Ga₅CoSc in P4/mmm, (102) facet by an ML model of the study of adsorption in HSE06+D4 (starting from r²SCAN's structures) -> HSE06+D4 adsorption energy of nitrogen -0.5 eV
ZnPdF₆(011̄2) on ScAl₃N₄(010) [wurtzite (11-20)] by ML-r²SCAN+rVV10 (remark: this method failed a lab check) -> separation work 2.6 J/m²